Properties predicted by machine learning (not simulated directly).

compound	symmetry	theory	result
CoAuGa2 intermetallic	No. 51	ML-r²SCAN	incompressibility 128 GPa
zirconium molybdenum sulfide (Zr9Mo4S)	No. 194	ML-r²SCAN	G-modulus 45 GPa